# Output of a DFT surrogate for possibly hypothetical materials (not calculations)

When the (114) surface of O7P2PdSr in Imma, orthorhombic (from the bulk band edges) is calculated with ML-r2SCAN+rVV10, the ionization potential is 5.95 eV.

When the (1-11) surface of Bi2In2O11V2 in P-1, triclinic (from the bulk band edges) is calculated with ML-r2SCAN+U, the ionization potential is 7.21 eV.

We ran ML-r2SCAN+rVV10 on the (100) surface of LaInSe2 in Amm2 (from the bulk band edges) and found that its ionization potential is 4.43 eV.

We ran ML-HSE06 on the (11-20) surface of K2N2Pt in P-3m1, trigonal (from the bulk band edges) and found that its ionization potential is 2.94 eV.

When the (10-10) surface of AsSbTe3 in P31c, trigonal (from the bulk band edges) is calculated with ML-r2SCAN+rVV10, the ionization potential is 4.72 eV.

We ran ML-r2SCAN on the (010) surface of Al2KO6Sb in Cmcm, orthorhombic (from the bulk band edges) and found that its ionization potential is 4.88 eV.

We ran ML-r2SCAN+rVV10 on the (201) surface of RaSSe2 in P-42_1m, tetragonal (from the bulk band edges) and found that its ionization potential is 4.85 eV.

We ran ML-HSE06 on the (210) surface of Al2S5Sn2 in Pna2_1, orthorhombic (from the bulk band edges) and found that its ionization potential is 6.13 eV.